Calculated results with some random noise added

Formula	Space group	System	Method	Result
zinc-blende cadmium telluride	F-43m	In-for-Cd substitution complexed with a Cd vacancy defect	approximate HSE06	binding energy (positive if they attract) (between neutral defects) 0.98 eV
2H-molybdenum(IV) sulfide	P63/mmc	F-for-S substitution complexed with a F-for-S substitution	approximate HSE06	transition level above valence band (+1/0) 0.55 eV